{"formula": "Ba13In2O16", "sg": "C2/m", "xc": "ML-r2SCAN meta-GGA", "predicted E_gap [eV]": 2.44}
{"formula": "potassium barium actinium silicide KBaAc2Si8", "sg": "P-3c1", "xc": "ML-r2SCAN meta-GGA", "predicted E_gap [eV]": 0.00}
{"formula": "calcium yttrium tin carbide CaY2SnC", "sg": "P4/mmm", "xc": "ML-r2SCAN meta-GGA", "predicted E_gap [eV]": 0.00}
{"formula": "Al2TaV3O13", "sg": "C2/m", "xc": "ML-r2SCAN meta-GGA", "predicted E_gap [eV]": 2.71}
{"formula": "Ti-Au-In compound Ti4AuIn", "sg": "P-6m2", "xc": "ML-r2SCAN meta-GGA", "predicted E_gap [eV]": 0.00}
{"formula": "B2F9GaHg", "sg": "C2/c", "xc": "ML-r2SCAN+rVV10", "predicted E_gap [eV]": 3.95}
{"formula": "La-Au-In compound La5AuIn4", "sg": "P4/mmm", "xc": "ML-r2SCAN meta-GGA", "predicted E_gap [eV]": 0.00}
{"formula": "Pd4Rh5Se4", "sg": "P-3m1", "xc": "ML-DFT (PBEsol)", "predicted E_gap [eV]": 0.00}
{"formula": "palladium thallium telluride Pd5Tl8Te2", "sg": "P-4m2", "xc": "ML-r2SCAN+rVV10", "predicted E_gap [eV]": 0.00}
{"formula": "Mg3InBi4Sb7", "sg": "C222", "xc": "ML-r2SCAN meta-GGA", "predicted E_gap [eV]": 0.37}
{"formula": "Sr2Hf3Se8", "sg": "C2/m", "xc": "ML-r2SCAN meta-GGA", "predicted E_gap [eV]": 1.57}
{"formula": "C3Hf12O4Te", "sg": "Cm", "xc": "ML-r2SCAN meta-GGA", "predicted E_gap [eV]": 0.00}